Estimates for ideal, clean interfaces

At the ML-predicted r2SCAN+rVV10 level, P42/mnm TiO2(110) on P63/mmc ScAl3C3(0001) shows a work of interfacial separation of 2.1 J/m2.